Estimates, from a fitted model

# ML-estimated band gap [eV]; ML-estimated rigidity [GPa]; ML-estimated formation enthalpy [eV/atom]
Ba2As1.77Bi0.23Se5 1.35 17 -1.14
EuMnGeSe4 1.96 18 -1.07
SrMgTe2 2.95 23 -1.50
Na4Al3Tl3S8 2.94 13 -1.15
Lu5BSO8 4.36 66 -3.55
Ba2YAs0.99V0.01O6 4.31 80 -3.00
Cs3.9K0.1SrSn3Se9 2.08 9 -1.10
Zn0.97Co0.03S 3.56 32 -1.03
Li4.15Mn0.85TeO6 3.03 56 -2.03
LiGa0.48In0.52Te2 1.81 12 -0.70
Na6PS4.75ClO0.25 3.47 13 -1.33
Al4Tl2Cd3Ge2Se14 2.39 17 -0.73
In0.7Ga1.3HgSe4 1.81 19 -0.59
Bi2SrTiO6 2.98 41 -2.31
Cr2Si0.94Ge0.06O4 3.21 66 -2.42
CsMgF3 10.45 27 -3.56
Cs2PtS10 1.82 9 -0.54
HoVIr2O8 0.98 64 -1.98
Sr2MnCd2Sb4O16 2.56 57 -1.94
Cs2.9K0.1Nb2AsSe11 1.40 9 -0.82
Pd(AgSe)2 0.38 15 -0.21
Sr2CdSe3 2.58 23 -1.74
SrCaMgAs2 (space group Cmc21, no. 36) 1.63 31 -1.21
KYCdSe3 2.55 17 -1.54
NaErSnS4 2.40 17 -1.39
Gd0.45Yb0.55VO4 3.57 50 -3.14
Sb0.2Bi0.8In2GaS6 1.88 21 -0.65
Gd(GaSe2)3 2.16 22 -1.11
LiMg3P2.7As0.3O11 7.21 57 -2.83
LiScSe2 2.17 31 -1.80
BaHgSnSe4 2.21 15 -0.95
SrO0.8S0.2 4.31 47 -2.93